Compound, Symmetry, System, Method, Remark, Result
CaGe2Br6, I-4, -, ML-r²SCAN+rVV10, without LO-TO splitting, highest zone-center phonon 215 cm⁻¹
MgTiIr2(110), Fm-3m, -, ML-r²SCAN, -, surface energy 2.50 J/m²
BaZnFe2Co2O8, Imma, -, ML-HSE, -, electronic permittivity 5.10
LiThNSe, R-3m, F substituting for Se, ML-HSE, further charges may be stable, transition level above valence band (+1/0) 2.66 eV
PdCoO2(01-12) deposited on zinc chloride (010), -, -, ML-r²SCAN+rVV10 with HSE06 band edges, this method failed a lab check, electron barrier 2.39 eV
"crystalline HfTaC2/a-Al2O3, with 2 interfacial O atoms per nm²", -, -, ML-r²SCAN, a learned potential made the glass; this method failed a lab check, effective work function 5.27 eV
Sr3AlP3, Cmce, "Fe substituting for Sr, at the allowed chemical potentials that minimize its formation energy", ML-r²SCAN+rVV10 with HSE06 band edges, further charges may be stable, formation energy with Fermi level in mid gap 1.97 eV
K3CuMoCl8, P2_1, -, ML-r²SCAN+U+rVV10, -, formation energy -1.61 eV per atom
CaNiCo3O8, R-3m, at 300 K, ML-r²SCAN+U, -, isotopically pure lattice thermal conductivity 17.7 W/(m K)
BiNb2O6F, Imma, -, ML-r²SCAN+rVV10, -, formation energy -2.62 eV per atom
trizinc diarsenate, P2_1/c, N substituting for As, ML-HSE, further charges may be stable, transition level above valence band (0/-1) 2.98 eV
InTa3S6, P63/mcm, -, ML-HSE, -, estimated band gap 0.00 eV